| crystal | symmetry | case | method | remark | result |
|---|---|---|---|---|---|
| Co3Cr2Ti3Mg3As2 | F-43m, cubic | neutral Co-site vacancy, Co-rich | ML-DFT (r2SCAN) | - | formation energy 0.3 eV |
| FeHfGe | P-62m, hexagonal | migration of the Fe interstitial, path: the easiest | ML-r2SCAN on a learned potential's paths | - | activation energy for migration 0.7 eV |
| monolayer PtTe2 on Nb2CS2 | - | - | ML-r2SCAN+rVV10 with HSE06 band edges | this method failed a lab check | Schottky barrier Φn 1.0 eV |
| MgCoC2O6 | R-3, rhombohedral | (02-21) facet | ML-r2SCAN+U | - | E_vac − E_VBM 6.6 eV |
| Zn5Pr6 | Immm, orthorhombic | - | ML-DFT (r2SCAN) | - | E_f -0.3 eV/atom |
| cadmium thiogermanate | Cc, monoclinic | S-site vacancy, in the growth that favours it most | ML-r2SCAN with HSE06 band edges | further charges may be stable | formation energy (EF = Eg/2) 1.1 eV |
| LiBa2NdB4O10 | P21/c | - | ML-hybrid DFT (HSE06) | 4f levels left out | estimated band gap Eg 6.4 eV |
| AsPPtO7 | Pm, monoclinic | - | ML-r2SCAN+U+rVV10 | - | static relative permittivity 8 |